ML estimates for possibly hypothetical materials (not calculations).

At the ML-r2SCAN+rVV10 level, Ac<sub>5</sub>I<sub>6</sub>Br<sub>4</sub>F<sub>5</sub> (R-3) (at 300 K) shows a k<sub>L</sub> (no isotope scattering) of 0.84 W/(m·K).
At the ML-r2SCAN level, BWCl<sub>7</sub> (P2<sub>1</sub>/m) (at 300 K) shows a k<sub>L</sub> (no isotope scattering) of 0.57 W/(m·K).
According to ML-r2SCAN, LiSr2B5O10 (R3) (at 300 K) has a k<sub>L</sub> (no isotope scattering) of 1.95 W/(m·K).
At the ML-r2SCAN level, Ta<sub>2</sub>ZnCa<sub>3</sub>O<sub>9</sub> (Imm2) (at 300 K) shows a k<sub>L</sub> (no isotope scattering) of 2.56 W/(m·K).
According to ML-r2SCAN+U, LiMgTa2HO4 (P-6c2) (at 300 K) has a k<sub>L</sub> (no isotope scattering) of 13.7 W/(m·K).
At the ML-r2SCAN+rVV10 level, CsErMgSe3 (Cmcm) (at 300 K) shows a k<sub>L</sub> (no isotope scattering) of 1.66 W/(m·K).
According to ML-r2SCAN+rVV10, Mn<sub>3</sub>Cs<sub>2</sub>Te<sub>4</sub> (Ibam) (at 300 K) has a k<sub>L</sub> (no isotope scattering) of 1.02 W/(m·K).
According to ML-r2SCAN, LiYbP4O12 (C2/c) (at 300 K) has a k<sub>L</sub> (no isotope scattering) of 2.48 W/(m·K).
According to ML-r2SCAN, Co<sub>2</sub>KSe<sub>3</sub> (Cmcm) (at 300 K) has a k<sub>L</sub> (no isotope scattering) of 0.67 W/(m·K).
At the ML-r2SCAN+rVV10 level, ZnCu<sub>2</sub>SiS<sub>2</sub>Se<sub>2</sub> (Fmm2) shows a direction-averaged phonon thermal conductivity of the isotopically pure crystal at room temperature from the Boltzmann transport equation with r2SCAN of 6.4 W/(m·K).
At the ML-r2SCAN+rVV10 level, PbGeS<sub>3</sub> (R-3) shows a direction-averaged phonon thermal conductivity of the isotopically pure crystal at room temperature from the Boltzmann transport equation with r2SCAN of 1.77 W/(m·K).
At the ML-r2SCAN+rVV10 level, BeZn<sub>7</sub>TeSe<sub>7</sub> (R3m) shows a direction-averaged phonon thermal conductivity of the isotopically pure crystal at room temperature from the Boltzmann transport equation with r2SCAN of 13.3 W/(m·K).
According to ML-r2SCAN+rVV10, Zn<sub>4</sub>Sr<sub>3</sub>BaGe<sub>19</sub> (P1) has a direction-averaged phonon thermal conductivity of the isotopically pure crystal at room temperature from the Boltzmann transport equation with r2SCAN of 1.34 W/(m·K).
At the ML-r2SCAN level, Sr3LaRhO6 (R-3c) (at 300 K) shows a k<sub>L</sub> (no isotope scattering) of 3.9 W/(m·K).
According to ML-r2SCAN, Pt<sub>2</sub>Zr<sub>2</sub>Ba<sub>6</sub>Se<sub>8</sub>S<sub>3</sub>O (Cc) (temperature: 300) has a direction-averaged phonon thermal conductivity of the isotopically pure crystal at room temperature from the Boltzmann transport equation with r2SCAN of 0.57 W/(m·K).
At the ML-r2SCAN+rVV10 level, Be<sub>7</sub>MgTe<sub>8</sub> (P2<sub>1</sub>3) shows a direction-averaged phonon thermal conductivity of the isotopically pure crystal at room temperature from the Boltzmann transport equation with r2SCAN of 19.4 W/(m·K).
According to ML-r2SCAN, Al<sub>2</sub>ScLaCaBaO<sub>8</sub> (P2<sub>1</sub>) (at 300 K) has a k<sub>L</sub> (no isotope scattering) of 2.20 W/(m·K).
At the ML-r2SCAN level, Er<sub>2</sub>O<sub>2</sub>S (P-3m1) (at 300 K) shows a k<sub>L</sub> (no isotope scattering) of 16.8 W/(m·K).
According to ML-r2SCAN, La4CuO7 (C2/m) (at 300 K) has a k<sub>L</sub> (no isotope scattering) of 3.9 W/(m·K).
At the ML-r2SCAN+rVV10 level, Mo<sub>18</sub>VZr<sub>3</sub>S<sub>27</sub> (P1) (at 300 K) shows a k<sub>L</sub> (no isotope scattering) of 3.8 W/(m·K).
At the ML-r2SCAN level, SrMoO4 (I41/a) shows a direction-averaged phonon thermal conductivity of the isotopically pure crystal at room temperature from the Boltzmann transport equation with r2SCAN of 3.6 W/(m·K).
According to ML-r2SCAN+U, K<sub>2</sub>Mn<sub>3</sub>H<sub>4</sub>V<sub>4</sub>S<sub>12</sub> (R-3m) (at 300 K) has a k<sub>L</sub> (no isotope scattering) of 2.17 W/(m·K).
According to ML-r2SCAN+U, Ti<sub>2</sub>Fe<sub>2</sub>O<sub>7</sub> (Fd-3m) (at 300 K) has a k<sub>L</sub> (no isotope scattering) of 1.87 W/(m·K).
According to ML-r2SCAN, SnBe<sub>2</sub>SiN<sub>4</sub> (P-4m2) (temperature: 300) has a direction-averaged phonon thermal conductivity of the isotopically pure crystal at room temperature from the Boltzmann transport equation with r2SCAN of 60 W/(m·K).